{"compound": "Nb4 Ni1 Pt5", "space_group": "P4/mmm", "method": "ML-r²SCAN", "DOS at EF with SOC [per eV per atom]": 0.618}
{"compound": "amorphous Ti43Zr36Hf21 oxide", "method": "ML-r2SCAN+rVV10", "remark": "a learned potential made the glass", "mean cationic coordination number ⟨CN⟩": 6.20}
{"compound": "Cu1 In1 Ni1 Rh1", "space_group": "R3m", "method": "ML-r²SCAN", "interband ε2 at 1.25 eV": 29.0}
{"compound": "Ca4 Pd1 Y3", "space_group": "Pmm2", "method": "ML-r²SCAN", "elastic tensor component C33 [GPa]": 46}
{"compound": "Nb5 Rh6 Te1", "space_group": "Immm", "method": "ML-r²SCAN", "interband ε2 at 0.5 eV": 84}
{"compound": "Ag10 Ba5 S4 Se6", "space_group": "P1", "method": "ML-r²SCAN", "r2SCAN-calculated gap in the absence of spin-orbit effects [eV]": 1.05}
{"compound": "Bi2AlSe2BrI4", "space_group": "C2", "method": "ML-r2SCAN+rVV10", "elastic tensor component C11 [GPa]": 29}
{"compound": "MgLa4Ag5", "space_group": "P4/mmm", "method": "ML-r²SCAN", "D(EF) [per eV per atom]": 0.80}
{"compound": "Cd(0001)/rock salt-type BaO(001) interface", "method": "ML-r2SCAN+rVV10", "remark": "this method failed a lab check", "contact angle [°]": 60}
{"compound": "C4 Nb6 Sn4 Tl3", "space_group": "I4mm", "method": "ML-r²SCAN", "transverse contraction ratio": 0.291}
{"compound": "Ca1 Cu4 O3", "space_group": "Pc", "method": "ML-r²SCAN", "highest magnetic moment on any atom [Bohr magnetons]": 0.57}
{"compound": "Ge6 Ta1 Ti1", "space_group": "P-6m2", "method": "ML-r²SCAN", "λ × ρ0 [×10⁻¹⁶ Ω m²]": 16.7}
{"compound": "Mn4 Ni3 P3 Y1", "space_group": "P3m1", "method": "ML-r²SCAN", "imaginary permittivity ε″ at 633 nm": 17.5}
{"compound": "Cu1 Lu2 O14 S2 Te2", "space_group": "P-1", "system": "(010) face", "method": "ML-r²SCAN", "predicted band gap at the surface [eV]": 1.57}
{"compound": "Na3Ni2Te3O12", "space_group": "Amm2", "method": "ML-r2SCAN+U", "elastic tensor component C12 [GPa]": 63}
{"compound": "Ba1 In1 O6 Sr1 W1", "space_group": "C2/c", "system": "(001) face", "method": "ML-r2SCAN+U", "predicted band gap at the surface [eV]": 1.11}
{"compound": "Th2BN2", "space_group": "C2/m", "method": "ML-r²SCAN", "worst-axis ρ0λ [×10⁻¹⁶ Ω m²]": 54}
{"compound": "Cu2 Ge1 Te4", "space_group": "C2/m", "method": "ML-r²SCAN", "K [GPa]": 42}
{"compound": "Hf4 In1 Pd5", "space_group": "P4/mmm", "method": "ML-r²SCAN", "interband ε2 at 1 eV": 30.5}
{"compound": "Co3 S1", "space_group": "P63/mmc", "method": "ML-r²SCAN", "interband ε2 at 1.5 eV": 35.8}
{"compound": "Hf2 Pt1 Zn16", "space_group": "R3m", "method": "ML-r²SCAN", "interband ε2 at 1 eV": 43.5}
{"compound": "La1 V1", "space_group": "Pm-3m", "method": "ML-r²SCAN", "reflectivity (450 nm) [%]": 58.1}
{"compound": "VW2Ir3", "space_group": "Pmmm", "method": "ML-r²SCAN", "interband ε2 at 0.5 eV": 34.3}
{"compound": "ScTiCuCo3GaAl", "space_group": "R3m", "method": "ML-r²SCAN", "cohesive energy per atom [eV/atom]": 4.53}